ML-DFT-r2SCAN gives the In₁₁S₁₆(100) surface [P4̄m2] a work function of 5.0 eV.

an ML model of a dielectric-dependent hybrid + SOC predicts that the SrGeO₃–LaAlO₃ heterointerface on a (001) SrTiO₃ substrate (remark: this method failed a lab check) has a VBO (SrGeO₃ − LaAlO₃) of 0.0 eV.

ML-DFT-r2SCAN gives Be₁₄B₂AsNO₁₄ [C2/c] a bulk elastic modulus of 211 GPa.

ML-r2SCAN+rVV10 gives Ba (110) on Ti-terminated Mn5Si3-type Ti₅Si₃ (0001) (remark: this method failed a lab check) a W_sep of 1.6 J/m2.

ML-r2SCAN+rVV10 with HSE06 band edges gives Sn (100) on fluorite-type CaF₂ (110) a ΦBn of 4.4 eV.

ML-DFT-r2SCAN predicts that Tb₃Be₂P₄ [C2/m] has a shear modulus G of 67 GPa.

ML-DFT-r2SCAN gives an amorphous SiO₂/HfO₂ gate stack with 75% Tb–25% U oxide dipole layer (remark: a learned potential made the glass; this method failed a lab check; the HfO2 is largely crystalline) a Vth shift of -0.28 V.

ML-r2SCAN+rVV10 predicts that the InPb₂Sb(101̄4) surface [R3m] has a surface formation energy of 0.5 J/m2.